Q: What does ML-r2SCAN give for Sc3MnO [Pmmm, orthorhombic]?
A: The plasma frequency is 2.17 eV.

Task: estimate the ML-r2SCAN result for MnNi4Al3 [R-3m, rhombohedral].
Answer: plasma frequency 5.43 eV

Q: What does ML-r2SCAN give for Sc2PtAl [P4/mmm]?
A: The plasma frequency is 4.39 eV.

Task: estimate the ML-r2SCAN result for Ir4Ga8B [I4_1/acd, tetragonal].
Answer: plasma frequency 2.41 eV

Q: What does ML-r2SCAN give for Nb5CrRu4 [P4/mmm, tetragonal]?
A: The plasma frequency is 4.24 eV.

Q: What does ML-r2SCAN give for Ca3FeAs [Cmcm, orthorhombic]?
A: The plasma frequency is 1.62 eV.

Q: What does ML-r2SCAN give for SrNiSn2 [Cmcm]?
A: The plasma frequency is 4.32 eV.

Q: What does ML-r2SCAN+rVV10 give for As2RhPt3Bi4 [P-4m2, tetragonal]?
A: The plasma frequency is 4.18 eV.

Q: What does ML-r2SCAN give for Ir5Zn2GeB2 [P4/mbm, tetragonal]?
A: The plasma frequency is 3.76 eV.

Task: estimate the ML-r2SCAN result for Y8NiGe16Pt7Br8 [P4mm, tetragonal].
Answer: plasma frequency 2.73 eV

Task: estimate the ML-r2SCAN result for PrAu4Al8 [I4/mmm, tetragonal].
Answer: plasma frequency 4.27 eV

Q: What does ML-r2SCAN give for WRhPt [P63/mmc]?
A: The plasma frequency is 5.56 eV.